Estimated by a model fitted to DFT

surrogate r2SCAN gives diffusing Cr interstitials carrying total charge 0 in YF3 (Pnma) (orthorhombic) a migration barrier of 0.79 eV.
estimated r2SCAN predicts that Au_C bound to a nearest-neighbour C vacancy in the -1 charge state in SiC (F-43m) (3C) has a migration energy of 5.31 eV.
ML-estimated HSE06 gives Ca_B with a neighbouring V_B in charge state +2 in zinc-blende BAs a kinetic barrier to long-range diffusion of 3.61 eV.
surrogate r2SCAN predicts that the +1 state of Ni_i in HfO2 (monoclinic) has a migration barrier of 2.67 eV.
surrogate HSE06 gives migration of interstitial silver in MgO (Fm-3m) (rock-salt, charge +2) a kinetic barrier to long-range diffusion of 0.93 eV.
ML-predicted HSE06 predicts that interstitial Co atoms [-1] in orthorhombic Si2N2O has a migration enthalpy of 0.57 eV.
surrogate r2SCAN predicts that Fe interstitial with charge +1 in TiO2 (anatase) has a rate-limiting migration barrier of 0.65 eV.
ML-predicted HSE06 gives C substituting Zn and migrating via a Zn vacancy, q = -2 in ZnSe (zinc-blende) a migration barrier of 2.29 eV.
ML-r2SCAN gives Br migration by the vacancy mechanism in Al2O3 (R-3c) (corundum, on O's site, paired with a vacancy of O, charge +1) a migration enthalpy of 4.77 eV.
surrogate r2SCAN predicts that the In interstitial carrying total charge +1 in Ga2O3 (β-phase) has a kinetic barrier to long-range diffusion of 0.88 eV.
estimated r2SCAN predicts that Sb_Ge–V_Ge pair in charge state -2 in Ge (diamond-cubic) has a hopping barrier for long-range diffusion of 0.92 eV.
surrogate HSE06 predicts that Nb migration by the interstitial mechanism in SnO2 (P42/mnm) (rutile, charge +3) has a hopping barrier for long-range diffusion of 1.57 eV.
ML-predicted HSE06 predicts that diffusing Br interstitials [-1] in ZnTe (zinc-blende) has a diffusion barrier of 0.92 eV.
estimated r2SCAN gives the Pd interstitial in charge state +1 in monoclinic ZrO2 a migration enthalpy of 2.72 eV.
surrogate r2SCAN gives Ag(i) in the 0 charge state in wurtzite AlN a diffusion barrier of 0.69 eV.
ML-estimated r2SCAN predicts that the W_Al–V_Al complex in charge state -2 in zinc-blende AlAs has a hopping barrier for long-range diffusion of 2.18 eV.
ML-HSE06 gives mobile interstitial Ti [0] in HfSiO4 (zircon-type) a migration barrier of 0.75 eV.
ML-r2SCAN gives the Si interstitial [+2] in Y2O3 (bixbyite) a migration barrier of 1.78 eV.